Estimates, from a fitted model

# ML-estimated band gap [electron volts]
Sb0.3Bi0.7SI: 1.62
Tl2Te0.25Sn0.75Br6: 2.37
NaNdS1.4Se0.6O8: 5.67
InSb0.98N0.02: 0.13
NiO6TeZn2: 3.18
AsBrPd6S5 (space group No. 216): 1.08
P2S5: 3.08
Al7LiN12Sr7: 3.37
CuBi0.4Cr0.6PdSe3: 0.54
CuIn0.34Ga0.66Se2: 1.36
Pb0.4Ca0.3Ba0.3MoO3.96N0.04: 3.38
Cs2AgBi0.54Sb0.46Br6: 2.15
Si0.3Ge2.7P3Rh: 1.20
BaGeIn2S6: 2.92
EuK2Se6Sn2: 1.78
Er2Nb2O7Br2: 3.45